Estimated by a model fitted to DFT

tetragonal ZnF₂(100)/orthorhombic P(010)
functional: ML-estimated r2SCAN+rVV10
work of separation: 0.3 J/m²

orthorhombic Pb₂OClF(010)/B1 MgO(100)
functional: ML-estimated r2SCAN+rVV10
work of separation: 0.3 J/m²

hexagonal SrP(101̄0)/hexagonal LaSeF(101̄0)
functional: ML-estimated r2SCAN+rVV10
work of separation: 0.9 J/m²

Pnma Ru2Si(010) on I-42d CuBS2(101)
functional: ML-estimated r2SCAN+rVV10
remark: this method failed a lab check: work of separation
work of separation: 2.1 J/m²